Surrogate-model predictions

estimated HSE06 hybrid DFT gives a Na-for-Ga substitution neighboring a S-for-O substitution (NaGa–SO) in β-gallium(III) oxide (space group C2/m, monoclinic) (remark: shallow levels aren't counted) a (+4/+2) CTL above the VBM of 1.89 eV. estimated HSE06 hybrid DFT predicts that a Ga-for-Zr substitution neighboring a Re-for-Zr substitution (GaZr–ReZr) in monoclinic zirconium dioxide (remark: shallow levels aren't counted) has a (-2/-3) CTL above the VBM of 4.96 eV. surrogate HSE06 hybrid DFT gives a C-for-Si substitution neighboring a Ge-for-Si substitution (CSi–GeSi) in hafnon (hafnium silicate) (remark: shallow levels aren't counted) a (+1/0) CTL above the VBM of 0.92 eV. surrogate HSE06 hybrid DFT gives Cu on Ca's site next to Zr on Ca's site in CaF2 (space group Fm-3m) (remark: shallow levels aren't counted) a (-2/-3) CTL above the VBM of 9.1 eV. ML-predicted HSE06 hybrid DFT predicts that a Sb-for-In substitution neighboring H at an interstitial site (Sb_In–H_i) in cubic indium(III) oxide (remark: shallow levels aren't counted) has a (+3/+1) CTL above the VBM of 2.48 eV. estimated HSE06 hybrid DFT predicts that As on Ga's site next to Sn on Ga's site in zinc-blende GaAs (space group F-43m) (remark: shallow levels aren't counted) has a (+3/+2) CTL above the VBM of 0.16 eV. ML-HSE06 hybrid DFT gives Li on Si's site next to Mg on Zr's site in ZrSiO4 (space group I41/amd) (remark: shallow levels aren't counted) a (+1/0) CTL above the VBM of 0.92 eV. ML-estimated HSE06 hybrid DFT predicts that a substitutional In dopant neighboring Co at an interstitial site (In_C–Co_i) in cubic diamond (carbon) (remark: shallow levels aren't counted) has a (+1/0) CTL above the VBM of 0.75 eV. ML-estimated HSE06 hybrid DFT predicts that Cr at an interstitial site neighboring Cu at an interstitial site (Cr_i–Cu_i) in baddeleyite-type hafnia (remark: shallow levels aren't counted) has a (+3/+2) CTL above the VBM of 2.64 eV. ML-HSE06 hybrid DFT gives a Sb-for-Zn substitution neighboring a Ti-for-Ga substitution (SbZn–TiGa) in IGZO (space group P2/m, monoclinic) (atomically ordered alloy) (remark: shallow levels aren't counted) a (+4/+2) CTL above the VBM of 1.79 eV. ML-HSE06 hybrid DFT gives S on O's site next to Sc on Si's site in α-quartz SiO2 (space group P3221) (remark: shallow levels aren't counted) a (+2/+1) CTL above the VBM of 1.4 eV. ML-estimated HSE06 hybrid DFT gives a Na-for-Mo substitution neighboring C at an interstitial site (Na_Mo–C_i) in 2H-molybdenum disulphide (remark: shallow levels aren't counted) a (+1/0) CTL above the VBM of 0.25 eV. ML-HSE06 hybrid DFT gives an Y-for-Ga substitution neighboring F at an interstitial site (Y_Ga–F_i) in gallium nitride (remark: shallow levels aren't counted) a (0/-1) CTL above the VBM of 0.63 eV. ML-predicted HSE06 hybrid DFT predicts that a Mn-for-Zr substitution neighboring a Sr-for-Hf substitution (MnZr–SrHf) in ordered Hf0.5Zr0.5O2 (space group Pc, monoclinic) (atomically ordered alloy) (remark: shallow levels aren't counted) has a (+2/+1) CTL above the VBM of 0.55 eV. ML-estimated HSE06 hybrid DFT gives Sc on Al's site next to W on Al's site in wurtzite AlN (space group P63mc) (remark: shallow levels aren't counted) a (+3/+2) CTL above the VBM of 1.53 eV. ML-estimated HSE06 hybrid DFT predicts that a Be-for-Ti substitution neighboring a Hf-for-Ti substitution (BeTi–HfTi) in rutile titanium dioxide (remark: shallow levels aren't counted) has a (+1/0) CTL above the VBM of 0.36 eV.